orthorhombic Lu$_2$ZrSc$_2$Al$_4$O$_{14}$ [Pmc2$_1$, No. 26] by ML-r2SCAN shifted to the HSE06 gap -> double refraction at long wavelengths 0.031